Formula  Method  Remark  Work of separation (WoS) [J/m^2]
Ti(0001) [P6_3/mmc] on top of ZnSe(110) [F-43m]  ML-r2SCAN+rVV10  this method failed a lab check  2.32
Pnma BaH2(100) on Pa-3 MgSe2(110)  ML-r2SCAN+rVV10  this method failed a lab check  1.24
Pm-3m RbAu(110) on Fm-3m Ar(111)  ML-r2SCAN+rVV10  this method failed a lab check  0.13
Pd2Ge(10-10) [P-62m] on top of BaSnO3(100) [Pm-3m]  ML-r2SCAN+rVV10  this method failed a lab check  1.75
RuSe2(100) [Pa-3] on top of InGaO3(11-20) [P6_3/mmc]  ML-r2SCAN+rVV10  this method failed a lab check  1.06
Cr5B3(001) [I4/mcm] on top of BaTiO3(210) [P4mm]  ML-r2SCAN+rVV10  this method failed a lab check  2.51
ZrRu(110) [Pm-3m] on top of ErAuSn(110) [F-43m]  ML-r2SCAN+rVV10  this method failed a lab check  3.21
Hf(0001) [P6_3/mmc] on top of MgS(100) [Fm-3m]  ML-r2SCAN+rVV10  this method failed a lab check  1.48
TiO2(110) [P4_2/mnm] on top of Mo2B(001) [I4/mcm]  ML-r2SCAN+rVV10  this method failed a lab check  2.48
TaSb2(001) [C2/m] on top of NaInS2(10-14) [R-3m]  ML-r2SCAN+rVV10  this method failed a lab check  1.39
P63/m Nb3Te4(10-10) on Fm-3m NaI(100), fit 2  ML-r2SCAN+rVV10  this method failed a lab check  0.39
Cr2AlC(10-10) [P6_3/mmc] on top of Nb3Si2(110) [P4/mbm]  ML-r2SCAN+rVV10  this method failed a lab check  3.17
ZrPtGe(100) [Pnma] on top of Cu(111) [Fm-3m]  ML-r2SCAN+rVV10  this method failed a lab check  3.21
MgWO4(010) [P2/c] on top of InGaP2(112) [P-4m2] [zincblende (110)]  ML-r2SCAN+rVV10  this method failed a lab check  0.46
BaF2(111) [Fm-3m] on top of CuGaS2(110) [I-42d]  ML-r2SCAN+rVV10  this method failed a lab check  0.60
TlCl(110) [Pm-3m] on top of Lu2O3(100) [Ia-3]  ML-r2SCAN+rVV10  this method failed a lab check  1.31
Ba3P2O8(0001) [R-3m] on top of TeO2(101) [P4_12_12]  ML-r2SCAN+rVV10  this method failed a lab check  0.47
Al2TiO5(010) [Cmcm] on top of CdSnAs2(100) [I-42d]  ML-r2SCAN+rVV10  this method failed a lab check  0.44
TbNiSb(110) [F-43m] on top of LaSeF(10-10) [P6_3/mmc]  ML-r2SCAN+rVV10  this method failed a lab check  0.92
P-3m1 Pr2O2Se(01-11) on Pmc21 AlInN2(100) [wurtzite (11-20)]  ML-r2SCAN+rVV10  this method failed a lab check  1.62
RbAu(110) [Pm-3m] on top of YOF(01-12) [R-3m], coincidence cell 2  ML-r2SCAN+rVV10  this method failed a lab check  0.48
Fm-3m KF(100) on Pnma FeB(210)  ML-r2SCAN+rVV10  this method failed a lab check  0.47
Mg2NF(001) [I4_1/amd] on top of BiOI(001) [P4/nmm]  ML-r2SCAN+rVV10  this method failed a lab check  0.29
HfW2(100) [Fd-3m] on top of Cr3C2(001) [Pnma]  ML-r2SCAN+rVV10  this method failed a lab check  5.32